Estimates from a network trained on simulations for possibly hypothetical materials:

formula & symmetry & system & method & remark & result \\
\hline
H4C5O3 & Pmn21 & (110) surface & ML-DFT (r2SCAN) & - & E$_{vac}$ − E$_{VBM}$ 6.38 eV \\
amorphous Si82Mg18 oxide & - & - & ML-DFT (r2SCAN) & a learned potential made the glass & predicted energy gap including band tails 4.59 eV \\
(112)-oriented Th$_4$NiBi$_2$As surface & P4/mmm, No. 123 & - & ML-r²SCAN+rVV10 & - & work function Φ 3.40 eV \\
Ba2LaMo2PdO10 & P21 & - & ML-HSE06, on the structure from r²SCAN0 & - & optical dielectric constant ε$_∞$ calculated with HSE06 4.94 \\
Co$_2$MnSi (111)/Y$_3$TaO$_7$ (110) & - & - & ML-r²SCAN+rVV10 & this method failed a lab check & ideal work of separation 2.10 J/m2 \\
Ti$_2$AlN & P6$_3$/mmc, No. 194 & neutral $\mathrm{V_{Al}}$, Al-rich & ML-DFT (r2SCAN) & - & E$_f$ 3.34 eV \\
FeC20N2F28 & P-1 & (100) surface & ML-r²SCAN+rVV10 & - & E$_{surf}$ 0.09 J/m2 \\
YScO$_3$ (100)/InOF (101) heterojunction, fit 2 & - & - & ML-r²SCAN+rVV10 with HSE06 band edges & - & valence band offset (YScO$_3$ relative to InOF) 0.60 eV \\
Rh$_3$O$_2$F$_5$ & Pnma, No. 62 & at 300 K & ML-DFT (r2SCAN) & - & isotopically pure lattice thermal conductivity 17.0 W/(m K) \\
CaAg$_6$Ge$_2$S$_8$ & Pbcm, No. 57 & $\mathrm{Ge_{Ag}}$, in the growth that favours it most & ML-r²SCAN with HSE06 band edges & further charges may be stable & formation energy ΔE$_f$ with the Fermi level at the center of the bandgap 0.86 eV \\
Ni (001)/Ta-ended Ta$_2$B (001) stack & - & - & ML-r²SCAN+rVV10 & this method failed a lab check & ideal work of separation 5.60 J/m2 \\
Mg$_3$Ca$_3$P$_4$ & Cm, No. 8 & - & ML-DFT (r2SCAN) & - & effective mass of electrons 0.57 m_e \\
CaMnSbO$_7$ & P$\bar{3}$, No. 147 & - & ML-r²SCAN+U & - & bulk modulus 50.5 GPa \\
Cu$_3$Au (111)/LaScO$_3$ (100) stack & - & - & ML-r²SCAN+rVV10 with HSE06 band edges & - & n-type barrier height 2.62 eV \\
Hf$_2$Ti$_4$MnBiO$_{17}$ & R3m, No. 160 & - & ML-r²SCAN+rVV10 & - & effective mass of a hole (m*$_h$) 3.3 m_e \\
(111)-oriented Ti$_5$In$_4$Al surface & P4/mmm, No. 123 & - & ML-DFT-PBEsol & - & work function Φ 4.22 eV \\
bilayer BiSbTe3 & - & - & ML-r²SCAN+rVV10 & this method failed a lab check & W$_{sep}$ 0.308 J/m2 \\
(001)-oriented Ta$_4$Ir$_5$ surface & I4/mmm, No. 139 & - & ML-DFT (r2SCAN) & - & E$_{surf}$ 2.77 J/m2 \\
amorphous Si$_{24.7}$Ca$_{15.8}$Sr$_{2.1}$O$_{37.3}$N$_{20.1}$ & - & - & ML-r²SCAN+rVV10 & a learned potential made the glass & mass density 2.96 g/cm^3 \\
IrPd$_2$Zn$_8$ & P3m1, No. 156 & - & ML-DFT (r2SCAN) & - & shear modulus of elasticity 36.5 GPa \\
PaCu$_2$In & Fm$\bar{3}$m, No. 225 & - & ML-DFT (r2SCAN) & - & shear modulus of elasticity 43.9 GPa \\
TiSi (001)/MoO$_3$ (100) Schottky contact & - & - & ML-r²SCAN+rVV10 with HSE06 band edges & this method failed a lab check & n-type barrier height 0.20 eV \\
SrZrF6 & Cmme & - & ML-DFT (r2SCAN) & - & high-frequency relative permittivity 2.42 \\
amorphous Hf70Mg30 oxynitride with 38% N & - & - & ML-r²SCAN+rVV10 & a learned potential made the glass & energy of formation ΔE$_f$ -2.75 eV per atom \\